Estimates for ideal, clean interfaces

Crystal; Method; Remark; W_sep [J m-2]
zirconium nitride (100) (Fm-3m)/lanthanum bromide (11-20) (P6_3/m) interface; ML-predicted r²SCAN+rVV10; this method failed a lab check: work of separation; 0.8